Rough figures, taken from calculations and perturbed at random.

According to approximate DFT-r2SCAN, the interface segregation energy E<sub>seg</sub> with respect to bulk Si for carbon substituted for germanium or silicon at the interface of Ge grown on Si(111) (0.65×10¹⁴ per cm²) equals about -0.03 eV.
In this work, the energy to transfer the dopant from the Al<sub>0.5</sub>Ga<sub>0.5</sub>As interior to the interface for interstitial H at the Al<sub>0.5</sub>Ga<sub>0.5</sub>As/GaAs(001) interface (1.56×10¹⁴ per cm²) at the approximate DFT-r2SCAN level is 0.1 eV.
Density functional theory with approximate DFT-r2SCAN puts the energy to transfer the dopant from the Si<sub>0.75</sub>Ge<sub>0.25</sub> interior to the interface for Zn incorporated on Ge or Si sites at the boundary between the Si<sub>0.75</sub>Ge<sub>0.25</sub> layer and the underlying Si(110) (0.6×10¹⁴ per cm²) (remark: the alloy is an ordered stand-in) at about 0.06 eV.
For the interface segregation energy E<sub>seg</sub> with respect to bulk Si of zinc substituted for germanium or silicon at the interface of Ge grown on Si(111) (1.95×10¹⁴ per cm²), approximate DFT-r2SCAN yields about -0.86 eV.
When substitutional Al on the Ga or In site at the In<sub>0.5</sub>Ga<sub>0.5</sub>As/InP(001) heterointerface (0.72×10¹⁴ per cm²) is treated with approximate DFT-r2SCAN, the energy to transfer the dopant from the In<sub>0.5</sub>Ga<sub>0.5</sub>As interior to the interface is about -0.15 eV.
The predicted energy to transfer the dopant from the GaAs interior to the interface for Al<sub>0.25</sub>Ga<sub>0.75</sub>As on (001) GaAs with O substitution for As at the interface (0.78×10¹⁴ per cm²), using approximate DFT-r2SCAN, is about -0.48 eV.
Modelling substitutional Be on the Al or In site at the In<sub>0.5</sub>Al<sub>0.5</sub>As/InP(001) heterointerface (1.43×10¹⁴ per cm²) with approximate DFT-r2SCAN, one finds that the energy to transfer the dopant from the InP interior to the interface is about -0.20 eV.
For O in place of As at the interface of In0.25Ga0.75As on GaAs(001) (0.78×10¹⁴ per cm²), we find the approximate DFT-r2SCAN energy to transfer the dopant from the In<sub>0.25</sub>Ga<sub>0.75</sub>As interior to the interface to be 0.1 eV.
Approximate DFT-r2SCAN predicts the energy to transfer the dopant from the AlAs interior to the interface for substitutional Si on the Al or Ga site at the AlAs/GaAs(001) heterointerface (1.56×10¹⁴ per cm²) to be about 0.0 eV.
The approximate DFT-r2SCAN energy to transfer the dopant from the Si<sub>0.5</sub>Ge<sub>0.5</sub> interior to the interface for F as an interstitial at the interface of Si0.5Ge0.5 on Si(111) (0.65×10¹⁴ per cm²) (remark: the alloy is an ordered stand-in) is about 0.06 eV.
Going by approximate DFT-HSE06, the energy to transfer the dopant from the In<sub>0.5</sub>Ga<sub>0.5</sub>P interior to the interface for In<sub>0.5</sub>Al<sub>0.5</sub>P on (001) In<sub>0.5</sub>Ga<sub>0.5</sub>P with O substitution for P at the interface (1.55×10¹⁴ per cm²) should be -1.0 eV.
Property: energy to transfer the dopant from the GaAs interior to the interface; system: substitutional Ge on the Al or Ga site at the AlAs/GaAs(001) heterointerface (1.56×10¹⁴ per cm²); approximate DFT-r2SCAN value: about -0.1 eV.
